1. BiSiSe3 (space group R-3): ML-r2SCAN+rVV10 (remark: without LO-TO splitting) highest Γ-point phonon frequency 550 1/cm
2. Pb$_{5}$HfTi$_{4}$O$_{15}$ (space group Cmm2, orthorhombic): ML-r2SCAN (remark: without LO-TO splitting) highest Γ-point phonon frequency 792 1/cm
3. In2TeS4 (space group I4/m): ML-r2SCAN+rVV10 (remark: without LO-TO splitting) highest Γ-point phonon frequency 355 1/cm
4. SrNd3Mn3Al2O14 (space group C2/m): ML-r2SCAN+U (remark: without LO-TO splitting) highest Γ-point phonon frequency 770 1/cm
5. Sr$_{2}$Ru$_{2}$O$_{7}$ (space group C2, monoclinic): ML-r2SCANh (remark: without LO-TO splitting) highest Γ-point phonon frequency 786 1/cm
6. Ca3La3Cd2Ag3Te11 (space group P21/m): ML-r2SCANh (remark: without LO-TO splitting) highest Γ-point phonon frequency 197 1/cm
7. BeV$_{2}$O$_{5}$ (space group Cmcm, orthorhombic): ML-PBEsol+U (remark: without LO-TO splitting) highest Γ-point phonon frequency 1026 1/cm
8. KAgS$_{2}$O$_{7}$ (space group P$\bar{1}$, triclinic): ML-r2SCAN+U (remark: without LO-TO splitting) highest Γ-point phonon frequency 1287 1/cm
9. Mo3TeO12 (space group R-3): ML-r2SCAN+U (remark: without LO-TO splitting) highest Γ-point phonon frequency 997 1/cm
10. Cr$_{4}$O$_{5}$F$_{2}$ (space group C222$_{1}$, orthorhombic): ML-r2SCAN+U (remark: without LO-TO splitting) highest Γ-point phonon frequency 740 1/cm
11. Ga$_{3}$AsSe$_{3}$ (space group Pmn2$_{1}$, orthorhombic): ML-r2SCAN (remark: without LO-TO splitting) highest Γ-point phonon frequency 293 1/cm
12. Ho$_{2}$Se$_{3}$ (space group R$\bar{3}$c, rhombohedral): ML-r2SCAN (remark: without LO-TO splitting) highest Γ-point phonon frequency 202 1/cm
13. ZnSc$_{2}$S$_{4}$ (space group P4/mmm, tetragonal): ML-r2SCAN (remark: without LO-TO splitting) highest Γ-point phonon frequency 379 1/cm
14. Ba8Cu8O19 (space group Cm): ML-r2SCANh (remark: without LO-TO splitting) highest Γ-point phonon frequency 694 1/cm
15. ZnZrO$_{3}$ (space group P2$_{1}$/c, monoclinic): ML-r2SCAN (remark: without LO-TO splitting) highest Γ-point phonon frequency 726 1/cm
16. MgMo$_{2}$Ge (space group Fm$\bar{3}$m, cubic): ML-r2SCAN (remark: without LO-TO splitting) highest Γ-point phonon frequency 301 1/cm
17. C3H10CaCl2N2O4 (space group C2/c): ML-r2SCAN+rVV10 (remark: without LO-TO splitting) highest Γ-point phonon frequency 3680 1/cm
18. MgGa$_{2}$SnAs$_{4}$ (space group I$\bar{4}$2m, tetragonal): ML-r2SCAN+rVV10 (remark: without LO-TO splitting) highest Γ-point phonon frequency 310 1/cm
19. Ra$_{3}$Mo$_{2}$VO$_{9}$ (space group C2/m, monoclinic): ML-r2SCAN+U (remark: without LO-TO splitting) highest Γ-point phonon frequency 724 1/cm
20. Ba$_{2}$Y$_{4}$Ag$_{2}$S$_{9}$ (space group Amm2, orthorhombic): ML-r2SCAN (remark: without LO-TO splitting) highest Γ-point phonon frequency 328 1/cm
21. CaWO$_{3}$F$_{2}$ (space group Pm, monoclinic): ML-r2SCAN (remark: without LO-TO splitting) highest Γ-point phonon frequency 983 1/cm
22. Sc$_{2}$In$_{3}$Br$_{15}$ (space group P$\bar{6}$2m, hexagonal): ML-r2SCAN+rVV10 (remark: without LO-TO splitting) highest Γ-point phonon frequency 305 1/cm
23. BaSrMnCoCl$_{8}$ (space group P$\bar{4}$m2, tetragonal): ML-PBEsol+U (remark: without LO-TO splitting) highest Γ-point phonon frequency 276 1/cm
24. Hf$_{2}$N (space group I4$_{1}$/amd, tetragonal): ML-r2SCAN (remark: without LO-TO splitting) highest Γ-point phonon frequency 566 1/cm